Surrogate-model predictions

| Formula | Method | Remark | Ideal work of separation [J/m2] |
|---|---|---|---|
| TiN(001) on B-ended TiB2(0001) (aluminium diboride structure) | ML-estimated r2SCAN+rVV10 | this method has passed no lab check, and failed one on pairs that react | 2.77 |
| Ta3Al2C (110) [P4132]/ZnAl2S4 (110) [Fd-3m] | ML-estimated r2SCAN+rVV10 | this method failed a lab check: work of separation | 2.21 |
| Pm-3n Nb3Au(100) on P-6m2 MoP(10-11) | ML-estimated r2SCAN+rVV10 | - | 3.81 |
| NiSi2 (110) [Fm-3m]/IrF3 (01-12) [R-3c] | ML-estimated r2SCAN+rVV10 | this method failed a lab check: work of separation | 1.38 |